{"formula": "a-In₀.₇₆Ga₀.₁₅Al₀.₀₅Ge₀.₀₄O₁.₅₂", "xc": "ML-r2SCAN+rVV10", "remark": "a learned potential made the glass", "volumetric mass density [g cm⁻³]": 6.43}
{"formula": "Ba2PdHfO6", "sg": "Fm-3m", "xc": "ML-r2SCAN0", "high-frequency dielectric constant": 5.22}
{"formula": "Cs₂Rb₃Na₃H₈", "sg": "I4/mmm, no. 139", "xc": "ML-r2SCAN+rVV10", "formation energy per atom [eV atom⁻¹]": -0.26}
{"formula": "tetragonal CuAl₂(211)/rhombohedral LaCuO₂(011̄2) junction", "xc": "ML-r2SCAN+rVV10", "remark": "this method failed a lab check", "interface separation energy [J m⁻²]": 1.34}